# Approximate values from a learned model

I4/mcm CuAl2(110) on P4mm BaTiO3(100) was studied in ML-r2SCAN+rVV10 (remark: this method failed a lab check), where its work of interfacial separation equals 1.79 J/m^2.

amorphous 47.8Bi₂O₃–16.5Al₂O₃–26.1SrO–9.6Ta₂O₅ (mol%) was studied in ML-r2SCAN meta-GGA (remark: a learned potential made the glass), where its static relative permittivity εr equals 19.5.

Within ML-r2SCAN+rVV10, the tetragonal SrO₂ (001)/h-YInO₃ (101̄0) interface (remark: this method failed a lab check) is found to have a work of interfacial separation of 0.89 J/m^2.

Within ML-r2SCAN+rVV10, BiLaLi₂Se₄ (space group P2/m) is found to have a valence-band hole effective mass of 0.65 m_0.